None of the values below was calculated or measured; each is a machine-learned estimate of what the named method would yield. Some random noise has been added.

The short answer is that the ML-estimated r2SCAN interface segregation energy (referenced to the dopant inside the semiconductor, negative if the best interface site attracts it) for an extra Ni atom between lattice sites at the interface of Si(001) with an overlayer of amorphous Sn0.6Zn0.4O1.6 (remark: an idealized interface; a learned potential made the glass) is about -0.2 eV.
The value we adopt for the ML-estimated r2SCAN interfacial segregation energy of one B atom in an interstitial position at the junction of Ti2Pd and SiGe(001) (remark: an idealized interface) is -2.7 eV.
In the ML-estimated r2SCAN description of Mg occupying one Ge site where NiSi2 meets Ge(111) (remark: an idealized interface), the segregation energy is about -1.6 eV.
For reference, the ML-estimated r2SCAN best-site segregation energy for a single Zn atom replacing Ge at the Ge(001) face beneath a layer of Er3Si5 (AlB2 type with ordered vacancies) (remark: an idealized interface) is -1.6 eV.
The ML-estimated r2SCAN functional places the interface segregation energy (lowest-energy interface site minus semiconductor bulk site) for an interstitial N atom at the interface of Si3Ge(001) with an overlayer of amorphous Al2O3 (remark: an idealized interface; a learned potential made the glass) at about -2.9 eV.
Question: For interstitial Nb at an interface site in the ZrMo2 (relaxed from COD 1522745)/Si(001) stack (remark: an idealized interface), what is the segregation energy per dopant atom in ML-estimated r2SCAN? Answer: -2.71 eV.
The ML-estimated r2SCAN result for the segregation energy (dopant energy at the best interface site minus that inside the semiconductor) of the RhGe/Si(001) interface with a substitutional C atom (remark: an idealized interface) is about -0.3 eV.
This section concerns Mg on a host lattice site at the interface of Ge(110) with an overlayer of Sb (arsenic type) (remark: an idealized interface), whose segregation energy (energy change on moving the dopant from inside the semiconductor to its most stable interface site) in ML-estimated r2SCAN is -1.0 eV.
With the ML-estimated r2SCAN functional, the bulk-to-interface transfer energy (dopant energy at the best interface site minus that in the semiconductor) for the HfGe (FeB type)/Ge(110) heterointerface hosting one Be atom in place of a host Ge atom (remark: an idealized interface) works out to 0.0 eV.
